Surrogate-model predictions

P4/nmm PaAs2(001) on P-3m1 Co2AlSi2(01-11) by surrogate r2SCAN+rVV10 → work of separation 1.9 J/m²
P63/mmc Cr2AlC(0001) on Fm-3m Co2FeSi(110) by surrogate r2SCAN+rVV10 → work of separation 5.43 J/m²